Cd<sub>3</sub>SiGe<sub>2</sub>As<sub>2</sub>P<sub>4</sub> (I-42d, No. 122), cadmium–silicon anti-site defect pair, charge: 0 by ML-DFT (r2SCAN) -> energy to exchange two nearby atoms 1.65 eV
BaSr<sub>3</sub>O<sub>4</sub> (Pm-3m, No. 221), Co replacing Sr by an ML model of the study of a defect (r²SCAN, against HSE06's band edges, with one trapped carrier's self-interaction removed) (remark: further charges may be stable) -> defect's formation energy in mid-gap, under the growth that favours it 1.37 eV
glassy tantalum lanthanum silicon oxide (La/(Ta+La+Si) = 0.36, Si/(Ta+La+Si) = 0.12) by an ML model of a learned potential -> density 6.09 g/cm³
Tl<sub>2</sub>ReTcS<sub>4</sub> (R-3, No. 148) by ML-r²SCAN+rVV10 -> mean electron mass 1.49 electron masses
glassy Te-Se-As-Sb (26 at.% Se, 22 at.% As and 6 at.% Sb, balance Te) by ML-r²SCAN+D3 (remark: a learned potential made the glass) -> predicted gap without tail states 1.09 eV
Cs<sub>3</sub>KP<sub>4</sub>S<sub>3</sub>O<sub>9</sub> (P-4m2, No. 115), P self-interstitial by an ML model of the study of a defect (r²SCAN, against HSE06's band edges, with one trapped carrier's self-interaction removed) (remark: further charges may be stable) -> defect's formation energy in mid-gap, under the growth that favours it 4.08 eV
BaSr<sub>3</sub>Al<sub>4</sub>O<sub>12</sub> (Im-3m, No. 229), neutral vacant O site, O-rich by ML-DFT (r2SCAN) -> defect formation energy -0.35 eV
SrGa<sub>2</sub>Ge<sub>2</sub>O<sub>8</sub> (P2<sub>1</sub>/c, No. 14) by ML-r²SCAN+rVV10 -> mean electron mass 0.41 electron masses
Ag3PS4 (I-42m), P vacancy, in the growth that favours it most by ML-r²SCAN+rVV10 with HSE06 band edges (remark: further charges may be stable) -> formation energy with Fermi level in mid gap 2.02 eV
CuSr3Ti4O12 (P-3), O migration by the vacancy mechanism, charge: -2, path: the easiest by ML-r²SCAN on a learned potential's paths -> migration barrier 0.62 eV
CoAl on H-terminated diamond (001) by ML-DFT (r2SCAN) -> interface energy 2.34 J/m²
YPt<sub>3</sub> on O-terminated diamond (001) by ML-DFT (r2SCAN) -> interface energy -2.42 J/m²
In2GaSiSe3 (P-3m1) by ML-HSE06+D3 -> predicted band gap 1.26 eV
Nb<sub>3</sub>GeN<sub>2</sub> (P6<sub>3</sub>/mmc, No. 194) by ML-DFT (r2SCAN) -> plasma frequency 4.58 eV
Y<sub>6</sub>Hf<sub>4</sub>Ta<sub>3</sub>Ga<sub>5</sub>Sn (Immm, No. 71) by ML-DFT (r2SCAN) -> predicted band gap 0.00 eV
YB3O6 (C222) by ML-DFT (r2SCAN) -> shear modulus 68 GPa